Surrogate-model predictions

platinum (001) bonded to rock salt-type sodium chloride (110) by ML-predicted r²SCAN+rVV10 (remark: this method failed a lab check: a work of adhesion's change between two substrates) => work of separation 0.73 J/m²
scandium monosulfide (100) [Fm-3m]/barium hexafluorostannate (01-12) [R-3] by ML-predicted r²SCAN+rVV10 (remark: this method failed a lab check: work of separation) => work of separation 1.46 J/m²
tantalum arsenide (001) [I4_1md]/zinc telluride (110) [F-43m] by ML-predicted r²SCAN+rVV10 (remark: this method failed a lab check: work of separation) => work of separation 2 J/m²
gold (110) [Fm-3m]/strontium pyroborate (001) [P2_1/c] by ML-predicted r²SCAN+rVV10 (remark: this method failed a lab check: work of separation) => work of separation 0.71 J/m²